Surrogate-model predictions

3C-SiC (F-43m), S on C's site next to Zn on Si's site by ML-HSE (remark: shallow levels aren't counted) => E(1+/0) - E_VBM 0.19 eV
monoclinic zirconium oxide (P21/c, No. 14), Li–Sc defect pair (Li_i–Sc_Zr) by ML-HSE => Eb for Sc_Zr (q = 0) + Li_i (q = +1) -> (Sc_Zr–Li_i) (q = +1) (> 0 is attractive) 0.28 eV
α-quartz silicon(IV) oxide (P3221, No. 154), Ba_i migration, +2 charge state by estimated r²SCAN => migration barrier 0.46 eV
diamond-cubic elemental silicon (Fd-3m, No. 227), diffusion of the Pd_Si-Vac_Si complex, -1 charge state by ML-estimated r²SCAN => migration barrier 1.2 eV
monoclinic hafnium dioxide (P21/c, No. 14), N–Ca defect pair (N_i–Ca_Hf) by ML-estimated HSE => Eb for Ca_Hf (q = -2) + N_i (q = +1) -> (Ca_Hf–N_i) (q = -1) (> 0 is attractive) 1.2 eV
zinc blende gallium monophosphide (F-43m, No. 216), Sn_i migration, +2 charge state by ML-estimated r²SCAN => migration barrier 1.48 eV
wurtzite GaN (P63mc), Cd on Ga's site next to Zn on Ga's site by ML-HSE (remark: shallow levels aren't counted) => E_CBM - E(1+/0) 3.12 eV
zircon-type hafnium(IV) silicate, Be–B defect pair (Be_Si–B_Si) by surrogate HSE => Eb for B_Si (q = -1) + Be_Si (q = -1) -> (B_Si–Be_Si) (q = -2) (> 0 is attractive) 0.12 eV